Surrogate-model predictions

We ran ML-estimated r2SCAN+rVV10 on the bcc W(110)/InGaO3(0001) interface (remark: this method failed a lab check: work of separation) and found that its ideal work of separation (W_sep) is 2.53 J/m2.

We ran ML-estimated r2SCAN+rVV10 on the Zr5Ge3(10-10)/HfB2(0001) interface and found that its ideal work of separation (W_sep) is 5.01 J/m2.